P-3m1 TiSe2(0001) on P-4m2 AlInP2(001) [zincblende (100)] / ML-r²SCAN+rVV10 with HSE06 band edges (remark: this method failed a lab check) / hole Schottky barrier 0.26 eV